Machine-learning estimates, not calculations

We ran ML-estimated r²SCAN+rVV10 on Ir3Ge7 (110)/BaGeF6 (01-12) (remark: this method failed a lab check: work of separation) and found that its separation work is 0.6 J m-2.
When the Au (111)/Ta2O5 (111) interface is calculated with ML-estimated r²SCAN+rVV10 (remark: this method failed a lab check: a work of adhesion's change between two substrates), the ideal work of separation (W_sep) is 0.5 J m-2.
We ran ML-estimated r²SCAN+rVV10 on CoS2 (100)/YCu5 (10-10) and found that its separation work is 3.1 J m-2.
We ran ML-estimated r²SCAN+rVV10 on TiRu (110)/Bi (0001) and found that its separation work is 1.9 J m-2.